# Output of a DFT surrogate for materials that may not exist (not simulated directly)

Crystal & Space group & Theory & Electronic permittivity \\
\hline
tetragonal Na$_5$LiBe$_2$TeH$_8$ & P$\bar{4}$2$_1$m, #113 & ML-DFT (r2SCAN) & 3.25 \\